Neural-network predictions for real and hypothetical materials (not calculations):

Calculations on Ba vacancy (Vac_Ba) diffusion in Ba₂SbN₃ (Cmc2₁, no. 36) (ion charge: 1, path: the easiest) with ML-r²SCAN on a learned potential's paths yield a diffusion barrier of 0.89 eV.
Calculations on N vacancy (Vac_N) diffusion in SiN (silicon mononitride) (Fm3̄m, no. 225) (path: the easiest) with ML-r²SCAN on a learned potential's paths yield a diffusion barrier of 2.68 eV.
Calculations on migration of the Sb interstitial in WGe₃Sb₄ (Pm3̄m, no. 221) (path: the easiest) with ML-r²SCAN+rVV10 on a learned potential's paths yield a diffusion barrier of 0.39 eV.
With ML-HSE06 on a learned potential's paths, we obtain for Ge vacancy (Vac_Ge) diffusion in GeS (germanium monosulfide) (Pnma, no. 62) (ion charge: 2, path: the easiest) a diffusion barrier of 0.88 eV.
Calculations on migration of the Ge interstitial in Mg₆Sc₉Ge₂₀ (P6₃/mcm, no. 193) (path: the easiest) with ML-r²SCAN on a learned potential's paths yield a diffusion barrier of 0.46 eV.
Calculations on Cu migration by the vacancy mechanism in HfZr3Cr3Cu3Se15 (R3m) (charge: 1, path: the easiest) with ML-r²SCAN on a learned potential's paths yield a diffusion barrier of 0.91 eV.
Calculations on migration of the Mg interstitial in MgGeTe₂ (R3m, no. 160) (ion charge: 2, path: the easiest) with ML-r²SCAN+rVV10 on a learned potential's paths yield a diffusion barrier of 0.46 eV.
With ML-r²SCAN on a learned potential's paths, we obtain for Li vacancy (Vac_Li) diffusion in LiTiO₂ (R3̄m, no. 166) (ion charge: 1, path: the easiest) a diffusion barrier of 0.71 eV.
With ML-HSE06 on a learned potential's paths, we obtain for Ca migration by the vacancy mechanism in Ca2Ga2O5 (Ima2) (charge: 2, path: the easiest) a diffusion barrier of 1.68 eV.
Calculations on Ag vacancy (Vac_Ag) diffusion in Ag₂SiS₃ (P2₁/c, no. 14) (ion charge: 1, path: the easiest) with ML-r²SCAN on a learned potential's paths yield a diffusion barrier of 0.17 eV.
Calculations on O vacancy (Vac_O) diffusion in DyZr₅Cu₃Pb₂O₁₀ (Cmce, no. 64) (path: the easiest) with ML-r²SCAN on a learned potential's paths yield a diffusion barrier of 1.11 eV.
Calculations on Ag migration by the interstitial mechanism in Ag3SbS4 (P-43n) (charge: 1, path: the easiest) with ML-r²SCAN on a learned potential's paths yield a diffusion barrier of 0.12 eV.